Estimates for ideal, clean interfaces

Formula  Method  Work of separation [J/m²]
titanium aluminum carbide 312 (0001)/titanium nitride (100) junction  ML-predicted r²SCAN+rVV10  2.97
R-3m KLuS2(0001) on R-3m TlErS2(0001)  ML-predicted r²SCAN+rVV10  0.82